Task: estimate the ML-DFT-PBEsol result for BiFeO2 (R-3m, no. 166).
Answer: electron-phonon resistivity at 300 K 14.8 uOhm cm

Q: What does ML-DD-r2SCANH with spin-orbit coupling give for Cd2Ga8Ge3Se12Si (P21/c, no. 14)?
A: The predicted band gap is 1.83 eV.

Task: estimate the ML-DFT-r2SCAN result for MoNiTa2 (P4/mmm, no. 123).
Answer: elastic shear modulus 74 GPa

Q: What does ML-r2SCAN+rVV10 give for Br13HKNiZn7 (C2/m, no. 12)?
A: The electron effective mass is 9.9 m0.

Task: estimate the ML-GW (G0W0 from r2SCAN) result for GeN3Ta (P61, no. 169).
Answer: predicted band gap 3.50 eV

Q: What does ML-DFT-r2SCAN give for V in the Ru matrix (T = 650 K)?
A: The ΔG_seg (bulk → GB) is -0.18 eV.

Task: estimate the ML-DFT-r2SCAN result for glassy Co63Zr17B20 (remark: a learned potential made the glass; the modulus is about 15% above a fully relaxed glass's).
Answer: elastic modulus 160 GPa

Task: estimate the ML-r2SCAN+rVV10 result for a (10-1) slab of DyS2 (dysprosium disulfide) (P21/c, no. 14).
Answer: surface formation energy 0.90 J/m²

Q: What does ML-HSE06 on a learned potential's paths give for Cs migration by the vacancy mechanism in Cs2MgPo2 (Ibam) (path: the easiest)?
A: The activation barrier for hopping is 0.30 eV.

Q: What does ML-r2SCAN+rVV10 give for Ta3N5(110) (pseudobrookite structure) with a Pb(111) overlayer (remark: this method failed a lab check)?
A: The work of separation W_sep is 0.66 J/m².

Task: estimate the ML-r2SCAN+rVV10 result for C6H15NO4 (P-3, no. 147).
Answer: electron effective mass 2.08 m0

Q: What does ML-r2SCAN+rVV10 give for InO2Tl (P212121, no. 19)?
A: The predicted band gap is 2.01 eV.

Q: What does ML-RPBE give for the (011) Au2Pr2Rh surface (Immm, no. 71)?
A: The RPBE-calculated nitrogen adsorption energy ΔE_N* is -0.15 eV.

Q: What does ML-DFT-r2SCAN give for Ni11Sb4Ti5Zn (P63/mcm, no. 193)?
A: The elastic shear modulus is 61 GPa.

Task: estimate the ML-r2SCAN+rVV10 result for C15Hf16Lu3Tl4V2 (P63/mmc, no. 194).
Answer: predicted band gap 0.00 eV

Q: What does ML-DFT-r2SCAN give for the Co2Si–InAs(110) interface?
A: The interfacial energy σ is 1.54 J/m².

Task: estimate the ML-DFT-HSE06 result for CeLiS3Sr (P-3, no. 147).
Answer: predicted band gap 2.77 eV

Task: estimate the ML-DFT-r2SCAN result for Li2TeSeO2F10 (P-1).
Answer: electron effective mass 3.8 m0

Task: estimate the ML-r2SCAN+rVV10 result for B5ClH9MnN2S3 (P-1, no. 2).
Answer: electron effective mass 5.1 m0

Q: What does ML-DFT-PBEsol give for O16Si5Tl12 (I-43m, no. 217)?
A: The elastic shear modulus is 13.0 GPa.

Q: What does ML-r2SCAN with HSE06 band edges give for Na on Ba's site in Ba3Sc4O9 (R-3m) (in the growth that favours it most) (remark: further charges may be stable)?
A: The defect formation energy at mid-gap is -0.49 eV.

Q: What does ML-r2SCANh give for MnTe2Zn (I-42d, no. 122)?
A: The static k value is 9.0.

Q: What does ML-r2SCAN+rVV10 with HSE06 band edges give for Pmn21 Ag3AsS4(010) on P-3m1 Sm2O2Se(01-11), fit 2 (remark: 4f levels left out)?
A: The VBM of the film relative to the substrate is -0.33 eV.

Task: estimate the ML-DFT-r2SCAN result for Co2Ge2Mn3Ti (P-4m2, no. 115).
Answer: bulk modulus B_0 137 GPa

Task: estimate the ML-DD-RSH-CAM with spin-orbit coupling result for F6Mg2Ni (P-6, no. 174).
Answer: predicted band gap 10.08 eV

Task: estimate the ML-DFT-r2SCAN result for H5PtTl3 (P4/mbm, no. 127).
Answer: static k value 27.8

Q: What does ML-r2SCAN+rVV10 give for MnAl(001) on top of CaMg2Bi2(0001), fit 2 (remark: this method failed a lab check)?
A: The work of separation W_sep is 1.40 J/m².

Task: estimate the ML-DFT-PBEsol result for the (211) surface of Sc3TaN4 (Pm-3m).
Answer: work function 2.74 eV

Q: What does ML-r2SCAN+rVV10 with HSE06 band edges give for the selenium self-interstitial (Se_i) in Be3SeTe2 (Cc, no. 9) (remark: further charges may be stable)?
A: The charge-state transition level (0/1+) referenced to the VBM is 0.23 eV.

Task: estimate the ML-DFT-r2SCAN result for Fe11Ni2 (I-43m, no. 217).
Answer: electron-phonon resistivity at 300 K 13.3 uOhm cm

Task: estimate the ML-DD-RSH-CAM result for interstitial Li in C28H36O2S4Si2 (P-1) (remark: further charges may be stable).
Answer: charge-state transition level (0/1+) referenced to the VBM 4.02 eV

Task: estimate the ML-DFT-PBEsol result for the (10-12) CORb8 surface (P-31c, no. 163).
Answer: work function 2.01 eV